Machine-learning estimates, not calculations

With surrogate r2SCAN+rVV10, we obtain for Cmcm CaPtO3(110) on P63mc AlN(11-20) a work of separation of 2.5 J/m².